ML estimates (not calculations)

formula, space group, system, functional, remark, result
TiTc(110) grown on Sc2Se3(001), -, -, ML-r²SCAN+rVV10, this method failed a lab check, W_sep 1.99 J m-2
CaTi2O4(001)/LiH(100) interface, -, -, ML-r²SCAN+rVV10 with HSE06 band edges, this method failed a lab check, ΦBn 1.01 eV
cubic LaAlO3(110) with a t-ZrO2(001) overlayer, -, -, ML-r²SCAN+rVV10 with HSE06 band edges, -, VBO (ZrO2 relative to LaAlO3) -0.50 eV
Mg2ZrSb2O9, No. 167, (10-14) surface, ML-r²SCAN, -, valence band maximum below the vacuum level 6.82 eV
Sb (antimony), No. 166, dilute solid solution of ruthenium, ML-r²SCAN+rVV10, -, E_sol relative to the pure solute element 1.32 eV
GaP0.375As0.625/Al0.75Ga0.25As0.625P0.375 heterojunction (substrate: Ge(110)), -, -, ML-HSE06 + spin-orbit coupling, this method failed a lab check, CBO (Al0.75Ga0.25As0.625P0.375 relative to GaAs0.625P0.375) 0.00 eV
La2Al2Br, No. 2, -, ML-r²SCAN+rVV10, -, estimated bandgap 0.00 eV
NaSb0.5Ta0.5O3/NaTaO3 heterojunction (substrate: CaTiO3(001)), -, -, an ML model of a dielectric-dependent hybrid + spin-orbit coupling, this method failed a lab check, VBO (NaTa0.5Sb0.5O3 relative to NaTaO3) -0.39 eV